Estimates, from a fitted model

# ML-estimated static dielectric constant; ML-estimated volume per atom [Å³]; ML-estimated rigidity modulus [GPa]; ML-estimated melting point T_m [K]; ML-estimated total thermal conductivity [W/(m K)]
CsBeDyO3 = 11.8 15.9 39 1758 1.85
CaCuC = 13.8 17.0 38 1374 5.9
Ca4LiO12Sb3 = 17.1 12.0 68 1927 2.83
Ba5V4O15 = 12.3 15.7 30 1709 1.89
CsV3Te2O12 = 25.4 14.9 25 984 1.30
La3ONS2 = 19.6 22 35 1947 2.01